| compound | space group | functional | remark | result |
|---|---|---|---|---|
| amorphous Ga37Sb37Zn13Sn13 oxide | - | ML-r²SCAN+rVV10 | a learned potential made the glass | mass density ρ_m 5.83 g/cm^3 |
| Al16.8Si14.6B11.6O27.4N29.6 glass | - | ML-r²SCAN with HSE06's shift | a learned potential made the glass; this method failed a lab check | predicted Tauc gap energy E_T 4.97 eV |
| Ga0.1875In0.8125P/ZnTe heterojunction (substrate: In0.3125Al0.6875Sb(001)) | - | ML-HSE06+SOC | this method failed a lab check | conduction band offset ΔE_c (positive if lower in the first layer) 1.13 eV |
| Al(100) on top of InGaAs2(100) [zincblende (110)] | - | ML-r²SCAN+rVV10 with HSE06 band edges | this method failed a lab check | Schottky barrier Φ_n -0.05 eV |
| MgB7(001) with a BiNbO4(010) overlayer | - | ML-r²SCAN+rVV10 | this method failed a lab check | work of separation W_sep 2.23 J m-2 |
| orthorhombic Ca6SeSO12 | C2221 | ML-r²SCAN+U | - | static ε_r 12.5 |
| orthorhombic CrDy3S6 | Pnnm | ML-r²SCAN+rVV10 | without LO-TO splitting | maximum zone-center phonon frequency (no LO-TO splitting) 397 cm^-1 |
| ZnPr2Fe | Pnma | ML-r²SCAN | - | bare plasma frequency ω_pl 1.63 eV |
| B0.864N0.136:H glass (12 at.% H, density 2.469 g/cm³) | - | ML-r²SCAN+rVV10 | a learned potential made the glass | E_form -0.05 eV atom⁻¹ |
| orthorhombic GaGeAs | Pmn21 | ML-r²SCAN+rVV10 | - | electron band mass 0.113 m_e |
| monoclinic TiAg2Y8 | C2/m | ML-r²SCAN | - | formation energy per atom -0.03 eV atom⁻¹ |
| NbGa3(001) on top of ZrCoBi(110) | - | ML-r²SCAN+rVV10 with HSE06 band edges | this method failed a lab check | Schottky barrier Φ_n 0.45 eV |